Properties predicted by machine learning for known or invented materials (not first-principles results):

[ML-r²SCAN+rVV10 with HSE06 band edges] ZrN (100)/1L phosphorene (remark: this method failed a lab check): Schottky barrier to the conduction band = 0.12 eV